Machine-learning estimates, not calculations

crystal & method & remark & result \\
\hline
V$_6$C$_5$ (0001) on Ti$_6$O (0001) & ML-r2SCAN+rVV10 & - & work per unit area to separate the interface into two free surfaces 6.5 J m-2 \\
MoP (0001) on BaAu$_2$P$_4$ (111) & ML-r2SCAN+rVV10 & this method failed a lab check: work of separation & work per unit area to separate the interface into two free surfaces 3.1 J m-2 \\
ZrS (001) on GaF$_3$ (01$\bar{1}$2) & ML-r2SCAN+rVV10 & this method failed a lab check: work of separation & work per unit area to separate the interface into two free surfaces 1 J m-2 \\
La(111) on ZrSi(111) (FeB structure) & ML-r2SCAN+rVV10 & this method has passed no lab check, and failed one on pairs that react & reversible work per unit area to separate the interface into two free surfaces 2.3 J m-2 \\
PbSe (110) on NaScO$_2$ (10$\bar{1}$4) & ML-r2SCAN+rVV10 & - & work per unit area to separate the interface into two free surfaces 0.5 J m-2 \\
ZrC (100) on rhombohedral LaAlO$_3$ (01$\bar{1}$2) & ML-r2SCAN+rVV10 & this method failed a lab check: work of separation & work per unit area to separate the interface into two free surfaces 1.1 J m-2 \\
Pnnm NiSb2(101) on Pbcn Rh2S3(100) & ML-r2SCAN+rVV10 & this method failed a lab check: work of separation & work per unit area to separate the interface into two free surfaces 1.7 J m-2 \\
Fm-3m Ni(110) on I41/amd TbVO4(110) & ML-r2SCAN+rVV10 & this method failed a lab check: work of separation & work per unit area to separate the interface into two free surfaces 1.6 J m-2 \\
Pm-3m MgPd(110) on Fm-3m Pt(110) & ML-r2SCAN+rVV10 & - & work per unit area to separate the interface into two free surfaces 3.6 J m-2 \\
LaScO$_3$ (001) on AgCuS (010) & ML-r2SCAN+rVV10 & - & work per unit area to separate the interface into two free surfaces 0.9 J m-2 \\
YB$_6$ (110) on NbPd$_3$ (001) & ML-r2SCAN+rVV10 & - & work per unit area to separate the interface into two free surfaces 3.8 J m-2 \\
LaCu$_2$ (0001) on Nb$_3$Sn (111) & ML-r2SCAN+rVV10 & - & work per unit area to separate the interface into two free surfaces 3.7 J m-2 \\